Neural-network predictions for real and hypothetical materials (not simulated directly):

With ML-r2SCAN, we obtain for the Mg-Ni-Pd compound MgNi₃Pd₂ [#191] a (ρλ)_max (worst transport axis) of 12 ×10⁻¹⁶ Ω m².

Calculations on the In-Pt-Zn compound In₃Pt₄Zn₂ [#12] with ML-r2SCAN yield an average interband ε₂ between 800 and 2500 nm of 34.

With ML-r2SCAN, we obtain for Hf4Al3FeAg4O16 [Cm] a ΣI_IR of 24354 km/mol.

With ML-r2SCAN, we obtain for ScSeS [#2] a highest Γ-point LO phonon wavenumber of 367 cm⁻¹.